Surrogate-model predictions for known or invented materials.

Formula	Symmetry	System	Functional	Remark	(0/-) thermodynamic transition level above the valence band edge [eV]
monoclinic Ti2Tl6O7	C2/m	O monovacancy (V_{O})	ML-HSE06 hybrid DFT	further charges may be stable	2.24
tetragonal lead(II) sulfide	P4/nmm	In dopant on a Pb site (In_{Pb})	ML-r2SCAN+rVV10 with HSE06 band edges	further charges may be stable	0.54
Cs4Mg3H10	Cmce	Pt on Mg's site	ML-DD-RSH-CAM	further charges may be stable	4.15
SrSnAs2	P21/c	Zr on Sr's site	ML-DD-RSH-CAM	further charges may be stable	1.26
CaAs2O6	P-31m	C on As's site	ML-HSE06 hybrid DFT	further charges may be stable	1.92
WSe2	P63/mmc	Fe on W's site	ML-r2SCAN+rVV10 with HSE06 band edges	further charges may be stable	0.82
monoclinic Al3CdSiN5	P21	Mg dopant on an Al site (Mg_{Al})	ML-HSE06 hybrid DFT	further charges may be stable	0.61
monoclinic Ca2Ba3Si2N6	C2/c	Hf dopant on a Ca site (Hf_{Ca})	ML-HSE06 hybrid DFT	further charges may be stable	2.81
monoclinic yttrium niobate	C2/c	W dopant on a Nb site (W_{Nb})	ML-r2SCAN with HSE06 band edges	further charges may be stable	4.70
Pb2Ca(TlO3)2	C2/m	Si on Tl's site	ML-r2SCAN with HSE06 band edges	further charges may be stable	1.67
monoclinic Al4Y2Sr6O15	C2	Mn dopant on an Al site (Mn_{Al})	ML-r2SCAN with HSE06 band edges	further charges may be stable	3.48
double perovskite ScCa2SbO6	-	Cr dopant on a Ca site (Cr_{Ca})	ML-DD-RSH-CAM	further charges may be stable	6.04
tetragonal CuYOSe	P4/nmm	H in an interstitial position (H_{i})	ML-r2SCAN with HSE06 band edges	further charges may be stable	1.17
Ge(SO3)2	P21/c	Al on Ge's site	ML-HSE06 hybrid DFT	further charges may be stable	1.42
triclinic C3H4BN2I3	P-1	C monovacancy (V_{C})	ML-HSE06 hybrid DFT	further charges may be stable	2.32
cubic Zn4As6N12S	I-43m	interstitial S (S_{i})	ML-r2SCAN with HSE06 band edges	further charges may be stable	3.36
Cd2Ge2As3P	C2	C on P's site	ML-r2SCAN with HSE06 band edges	further charges may be stable	0.00
triclinic C14H28N2O4	P-1	H monovacancy (V_{H})	ML-HSE06 hybrid DFT	further charges may be stable	4.75
tetragonal BeLi2GeSe4	I-4	Li monovacancy (V_{Li})	ML-DD-RSH-CAM	further charges may be stable	0.67
monoclinic ordered In0.125Ga0.875N	Cm	antisite N on the Ga sublattice (N_{Ga})	ML-HSE06 hybrid DFT	further charges may be stable	2.15
hexagonal SrGe4O9	P-6c2	Ag dopant on a Sr site (Ag_{Sr})	ML-r2SCAN with HSE06 band edges	further charges may be stable	2.21
Sr3Mg2Cu2As4	P-3m1	W on As's site	ML-r2SCAN with HSE06 band edges	further charges may be stable	0.32
orthorhombic bismuth scandate	Pnma	antisite Bi on the Sc sublattice (Bi_{Sc})	ML-HSE06 hybrid DFT	further charges may be stable	3.17
SrSO4	Pnma	Cr on Sr's site	ML-r2SCAN with HSE06 band edges	further charges may be stable	5.63